Approximate values from a learned model for real and hypothetical materials:

Crystal & Space group & Functional & Predicted minimum direct band gap with spin-orbit coupling [eV] \\
\hline
BaMg$_2$BiSb & P3m1, No. 156 & ML-HSE & 1.1 \\